{"formula": "Sr2Rh3IrSn4", "sg": "P-4m2", "xc": "ML-r2SCAN", "imaginary dielectric function ε2 (interband only) at 5 eV": 5.57}
{"formula": "tin tantalum sulfide (SnTaS3)", "sg": "Pm-3m", "xc": "ML-r2SCAN", "imaginary dielectric function ε2 (interband only) at 5 eV": 9.2}
{"formula": "SnTeS", "sg": "R3m", "xc": "ML-r2SCAN+rVV10", "imaginary dielectric function ε2 (interband only) at 5 eV": 10.0}
{"formula": "Zr3Hf3Ge2C4", "sg": "P6/mmm", "xc": "ML-r2SCAN", "imaginary dielectric function ε2 (interband only) at 5 eV": 9.5}
{"formula": "uranium gold silicide (U5Au4Si6)", "sg": "Immm", "xc": "ML-r2SCAN", "imaginary dielectric function ε2 (interband only) at 5 eV": 9.9}
{"formula": "intermetallic Ni3Ga2Al", "sg": "P4/mmm", "xc": "ML-r2SCAN", "imaginary dielectric function ε2 (interband only) at 5 eV": 9.3}
{"formula": "MnHf2Ru", "sg": "P4/mmm", "xc": "ML-r2SCAN", "imaginary dielectric function ε2 (interband only) at 5 eV": 12.2}
{"formula": "intermetallic Pt4InSn", "sg": "P4/mcc", "xc": "ML-r2SCAN", "imaginary dielectric function ε2 (interband only) at 5 eV": 6.96}
{"formula": "AgGa2Sn2", "sg": "P4/mbm", "xc": "ML-r2SCAN", "imaginary dielectric function ε2 (interband only) at 5 eV": 2.41}
{"formula": "intermetallic ScAu2Ir2", "sg": "C2/m", "xc": "ML-r2SCAN", "imaginary dielectric function ε2 (interband only) at 5 eV": 8.7}
{"formula": "intermetallic TiPtAl5", "sg": "P4/mmm", "xc": "ML-r2SCAN", "imaginary dielectric function ε2 (interband only) at 5 eV": 11.0}
{"formula": "Y6As2Te3S", "sg": "C2/m", "xc": "ML-r2SCAN+rVV10", "imaginary dielectric function ε2 (interband only) at 5 eV": 9.4}
{"formula": "Sc3TaZn20As9Au4", "sg": "C2", "xc": "ML-r2SCAN", "imaginary dielectric function ε2 (interband only) at 5 eV": 8.9}
{"formula": "Sr2BaPt3Zn4", "sg": "P-4m2", "xc": "ML-r2SCAN", "imaginary dielectric function ε2 (interband only) at 5 eV": 3.98}
{"formula": "OsZn7", "sg": "Fm-3m", "xc": "ML-r2SCAN", "imaginary dielectric function ε2 (interband only) at 5 eV": 9.5}
{"formula": "intermetallic Ca2Pd4AuGa3", "sg": "P-4m2", "xc": "ML-r2SCAN", "imaginary dielectric function ε2 (interband only) at 5 eV": 4.76}
{"formula": "Zn3Ir2Al", "sg": "P4/mmm", "xc": "ML-r2SCAN", "imaginary dielectric function ε2 (interband only) at 5 eV": 9.5}
{"formula": "intermetallic Rh2Ag8Ti", "sg": "Imm2", "xc": "ML-r2SCAN", "imaginary dielectric function ε2 (interband only) at 5 eV": 4.66}
{"formula": "scandium magnesium antimonide (Sc4MgSb3)", "sg": "R-3m", "xc": "ML-r2SCAN", "imaginary dielectric function ε2 (interband only) at 5 eV": 9.5}
{"formula": "intermetallic Ag6Cu5In", "sg": "Immm", "xc": "ML-r2SCAN", "imaginary dielectric function ε2 (interband only) at 5 eV": 4.22}
{"formula": "Pt3PdNi4Cd4Y4", "sg": "P-1", "xc": "ML-r2SCAN", "imaginary dielectric function ε2 (interband only) at 5 eV": 6.30}
{"formula": "intermetallic Sr2Ir4SnAg3", "sg": "P-4m2", "xc": "ML-r2SCAN", "imaginary dielectric function ε2 (interband only) at 5 eV": 5.26}
{"formula": "YNb3Si2", "sg": "C2/m", "xc": "ML-r2SCAN", "imaginary dielectric function ε2 (interband only) at 5 eV": 9.3}
{"formula": "intermetallic Pd8AgAu2", "sg": "C2/m", "xc": "ML-r2SCAN", "imaginary dielectric function ε2 (interband only) at 5 eV": 4.88}
{"formula": "NiGa4InBa6O", "sg": "P4/mmm", "xc": "ML-r2SCAN", "imaginary dielectric function ε2 (interband only) at 5 eV": 4.23}
{"formula": "HfAl12Sc3", "sg": "F-43m", "xc": "ML-r2SCAN", "imaginary dielectric function ε2 (interband only) at 5 eV": 9.6}
{"formula": "MnCoPtGa", "sg": "F-43m", "xc": "ML-r2SCAN", "imaginary dielectric function ε2 (interband only) at 5 eV": 8.5}
{"formula": "Co8Ag7Po32Pd", "sg": "I4cm", "xc": "ML-r2SCAN", "imaginary dielectric function ε2 (interband only) at 5 eV": 5.37}
{"formula": "Fe3Be", "sg": "P4/mmm", "xc": "ML-r2SCAN", "imaginary dielectric function ε2 (interband only) at 5 eV": 6.17}
{"formula": "Sc3FeNi10TePt12", "sg": "Pnma", "xc": "ML-r2SCAN", "imaginary dielectric function ε2 (interband only) at 5 eV": 7.17}
{"formula": "CaCu8P4", "sg": "I4/m", "xc": "ML-r2SCAN", "imaginary dielectric function ε2 (interband only) at 5 eV": 7.65}
{"formula": "scandium silicide (Sc2Si)", "sg": "P6_3/mmc", "xc": "ML-r2SCAN", "imaginary dielectric function ε2 (interband only) at 5 eV": 8.8}